Surrogate-model predictions

1. hexagonal NbSe2(0001) on monoclinic BaBiO3(001): ML-r2SCAN+rVV10 (remark: this method failed a lab check: work of separation) work per unit area to separate the interface into two free surfaces 0.45 J/m^2
2. cubic Fe3Al(110) on tetragonal NdSF(001): ML-r2SCAN+rVV10 (remark: this method failed a lab check: work of separation) work per unit area to separate the interface into two free surfaces 1.65 J/m^2
3. cubic Cu(110) on tetragonal HfSiS(001): ML-r2SCAN+rVV10 work per unit area to separate the interface into two free surfaces 1.32 J/m^2
4. Fd-3m SrPd2(100) on Fm-3m Au(110): ML-r2SCAN+rVV10 work per unit area to separate the interface into two free surfaces 2.84 J/m^2
5. Fm-3m VN(100) on P63/mmc Cr2AlC(0001): ML-r2SCAN+rVV10 work per unit area to separate the interface into two free surfaces 3.33 J/m^2
6. Cd(0001)/Nb-terminated aluminium diboride-structured NbB2(0001) interface: ML-r2SCAN+rVV10 (remark: this method has passed no lab check, and failed one on pairs that react) reversible work per unit area to separate the interface into two free surfaces 3.21 J/m^2
7. P-3m1 MgI2(0001) on I41/amd TbVO4(100): ML-r2SCAN+rVV10 work per unit area to separate the interface into two free surfaces 0.26 J/m^2
8. orthorhombic MgNb2O6(100) on monoclinic AlGa3N4(010) [wurtzite (11-20)]: ML-r2SCAN+rVV10 work per unit area to separate the interface into two free surfaces 1.61 J/m^2
9. cubic LiTl(110) on hexagonal MoSe2(0001): ML-r2SCAN+rVV10 (remark: this method failed a lab check: work of separation) work per unit area to separate the interface into two free surfaces 0.56 J/m^2
10. Pnma IrSi(101) on Pnma BaCO3(001): ML-r2SCAN+rVV10 (remark: this method failed a lab check: work of separation) work per unit area to separate the interface into two free surfaces 0.55 J/m^2
11. trigonal CaCd2Sb2(0001) on cubic SrTiO3(100): ML-r2SCAN+rVV10 work per unit area to separate the interface into two free surfaces 0.82 J/m^2
12. Fd-3m HfMo2(110) on F-43m GaN(110): ML-r2SCAN+rVV10 (remark: this method failed a lab check: work of separation) work per unit area to separate the interface into two free surfaces 3.81 J/m^2
13. hexagonal Ti2AlC(0001) on cubic Mo(100): ML-r2SCAN+rVV10 work per unit area to separate the interface into two free surfaces 4.4 J/m^2
14. rhombohedral LaAlO3(01-12) on orthorhombic BiGaO3(001): ML-r2SCAN+rVV10 work per unit area to separate the interface into two free surfaces 1.63 J/m^2
15. cubic Rh2P(111) on monoclinic Ga2Se3(010): ML-r2SCAN+rVV10 (remark: this method failed a lab check: work of separation) work per unit area to separate the interface into two free surfaces 1.23 J/m^2
16. hexagonal Re(10-11) on orthorhombic CrB(111): ML-r2SCAN+rVV10 work per unit area to separate the interface into two free surfaces 5.56 J/m^2